{"compound": "Y3Mg10Zn15Pd10", "space_group": "R-3m", "method": "ML-DFT-r2SCAN", "universal anisotropy index A^U": 0.188}
{"compound": "Mn2Zn2NiIrGa2", "space_group": "P-4m2", "method": "ML-DFT-r2SCAN", "universal anisotropy index A^U": 5.8}
{"compound": "Pd3(AsO4)2", "space_group": "P-1", "method": "ML-DFT-r2SCAN", "universal anisotropy index A^U": 3.4}
{"compound": "Sr3AuIn12", "space_group": "P4/mmm", "method": "ML-DFT-r2SCAN", "universal anisotropy index A^U": 0.128}
{"compound": "Au2PtGa7", "space_group": "P4mm", "method": "ML-DFT-r2SCAN", "universal anisotropy index A^U": 0.75}
{"compound": "Al5Ga8Rh4W", "space_group": "P6_322", "method": "ML-DFT-r2SCAN", "universal anisotropy index A^U": 0.070}
{"compound": "Sc4AsS3", "space_group": "Cmmm", "method": "ML-DFT-r2SCAN", "universal anisotropy index A^U": 0.76}
{"compound": "BaGa2O4", "space_group": "P6_3", "method": "ML-DFT-r2SCAN", "universal anisotropy index A^U": 0.128}
{"compound": "Rb4Tl4O3", "space_group": "Pm", "method": "ML-r2SCAN+rVV10", "universal anisotropy index A^U": 0.68}
{"compound": "GeGa2Se3O", "space_group": "P1", "method": "ML-DFT-r2SCAN", "universal anisotropy index A^U": 1.33}
{"compound": "CH6LaP10", "space_group": "Pm", "method": "ML-r2SCAN+rVV10", "universal anisotropy index A^U": 1.13}
{"compound": "La2ScVAs6", "space_group": "P2_1/c", "method": "ML-DFT-r2SCAN", "universal anisotropy index A^U": 0.30}